Q: What does ML-r²SCAN give for monoclinic Sr$_4$Ir$_3$C$_5$ in C2/m, monoclinic?
A: The elastic constant C$_{66}$ is 14 GPa.

Q: What does ML-r²SCAN give for cubic CaZn in Pm$\bar{3}$m, cubic?
A: The elastic constant C$_{44}$ is 32 GPa.